# Estimates from a network trained on simulations

- RbBC2O6(001) surface [C2]: ML-r2SCAN ionization potential 5.63 eV
- Ba2ScSb2F(001) surface [P212121]: ML-r2SCAN+rVV10 ionization potential 2.96 eV
- HgGa2Te4 [P212121], (120) surface: ML-r2SCAN+rVV10 ionization potential 5.34 eV
- Sr2NI (strontium nitride iodide) [R-3m], (01-18) surface: ML-r2SCAN+rVV10 ionization potential 3.56 eV